Learned estimates of DFT results for known or invented materials (not calculations):

## orthorhombic RuSbGa2 in Cmme, #67
ML-DFT (r2SCAN) results
interband ε2 (5 eV): 14.5

## tetragonal intermetallic NpSc2Ni2 in I4/mmm, #139
ML-DFT (r2SCAN) results
interband ε2 (5 eV): 7.39

## orthorhombic Sc3Si22Ru24Pt5 in Cmmm, #65
ML-DFT (r2SCAN) results
interband ε2 (5 eV): 10.0

## tetragonal CaPt7Sb2P2 in I4/mmm, #139
ML-DFT (r2SCAN) results
interband ε2 (5 eV): 6.42

## orthorhombic intermetallic Ca6IrPd5 in Immm, #71
ML-DFT (r2SCAN) results
interband ε2 (5 eV): 4.15

## LaAg4Sb3 in P4/mmm
ML-DFT (r2SCAN) results
interband ε2 (5 eV): 6.59

## orthorhombic intermetallic Ca2AgAl in Imm2, #44
ML-DFT (r2SCAN) results
interband ε2 (5 eV): 3.77

## cubic CaZrSc3AlPd5 in I-43m, #217
ML-DFT (r2SCAN) results
interband ε2 (5 eV): 10.7